Ca2Rh2GeAu (P4mm) / ML-r2SCAN / energy of the lowest-lying plasmon: 12 eV
TiCu5Pd3Au3 (Cmmm) / ML-r2SCAN / Im ε_inter at ħω = 0.75 eV: 50
Ca4Cu4B15As8Pd5 (Amm2, orthorhombic) / ML-r2SCAN / ratio of bulk to shear moduli (K/G): 1.9
Mg8Al3Bi2 (Ibam, orthorhombic) / ML-r2SCAN / total DOS at the Fermi energy calculated with SOC: 0.33 per eV per atom
SrScHfS4 (Imma, orthorhombic) / ML-r2SCAN / ε1 at 633 nm: 4
Pt6ZnIn (Fm-3m, cubic) / ML-r2SCAN / Young's modulus of elasticity: 188 GPa
ZrZn5Ga2Ni10 (Pna2_1, orthorhombic) / ML-r²SCAN+D4 / Young's modulus of elasticity: 171 GPa
V2Co9Sn (P4/mmm, tetragonal) / ML-r2SCAN / elastic stiffness constant C66: 130 GPa
Al3InGa8NiIr3 (P63/mmc) / ML-r2SCAN / optical reflectivity R at 450 nm: 53 %
LaY2MgC (P4/mmm, tetragonal) / ML-r2SCAN / cohesive energy: 4.5 eV per atom
ZnFePb6 (P4/mmm, tetragonal) / ML-r2SCAN / spin polarization of the current: 29 %
Mg3PtIn3Si2 (P21/c) / ML-r2SCAN / minimum unscreened ħω_p over polarizations: 3.6 eV
Ag(HBr2)Br4 (C2, monoclinic) / ML-r²SCAN+rVV10 shifted to the HSE06 gap / birefringence Δn at long wavelengths: 0.9
MgMoRu2 (P4/mmm) / ML-r2SCAN / volume-normalized absorption cross section of a small nanosphere in water (700–1350 nm): 2.9 μm²/μm³
CaNiIrPt3 (P21/m) / ML-r2SCAN / Im ε_inter at ħω = 5 eV: 5.8
Sc6Al2CN (Fm-3m) / ML-r2SCAN / lateral contraction ratio ν: 0.17
BaHg2In2 (I4/mmm, tetragonal) / ML-r2SCAN / elastic stiffness constant C33: 67 GPa
VCSn (P4/nmm, tetragonal) / ML-r2SCAN / solar absorptance of an opaque sample: 40 %
ZrSc2B2CO12 (R-3c, rhombohedral) / ML-r²SCAN shifted to the HSE06 gap / absorption coefficient at 589 nm from direct transitions: 0 per μm
Rb2PtS2 (Immm, orthorhombic) / ML-r²SCAN+rVV10 / mh* (∥ c): 10 m_e
Y2PtZn3Ge4 (P4/mmm, tetragonal) / ML-r2SCAN / ρ0λ along the best axis: 16 ×10⁻¹⁶ Ω m²
Sr2Hf3O8 (C2/m, monoclinic), at 300 kelvin / ML-r2SCAN / frequency below which phonons contribute 90% of κL: 132 cm^-1
Sc4AsS3 (Pc, monoclinic) / ML-r2SCAN / Im ε_inter at ħω = 0.75 eV: 13
Dy6Si4S17 (P-1, triclinic) / ML-r²SCAN shifted to the HSE06 gap / absorption coefficient at 589 nm from direct transitions: 0 per μm
calcium molybdenum oxide (Fmmm, orthorhombic) / ML-r²SCAN+U+rVV10 / magnetic moment per atom: 0.00 μ_B/atom
Ag6Co (C2/m, monoclinic) / ML-r2SCAN / minimum plasma frequency: 5.4 eV
germanium(IV) fluoride (Cmmm, orthorhombic) / ML-r²SCAN+rVV10 shifted to the HSE06 gap / lowest photon energy with direct absorption coefficient α_dir ≥ 10 μm⁻¹: 8.4 eV
ScNi3 (R-3m, rhombohedral) / ML-r2SCAN / Debye temperature: 455 K
LiCr6O16 (P2/m, monoclinic) / ML-r²SCAN+U / magnetic moment per atom: 0.00 μ_B/atom
Bi6C3Cl5 (C2/m, monoclinic) / ML-r2SCAN / speed of sound (transverse waves): 1.4 km/s
Ti4Cu9Zn3 (Pm-3m, cubic) / ML-r2SCAN / Im ε_inter at ħω = 1.25 eV: 28
InFeSiS5 (Pbca) / ML-r²SCAN+rVV10 shifted to the HSE06 gap / predicted absorption onset energy minus bandgap: 0.10 eV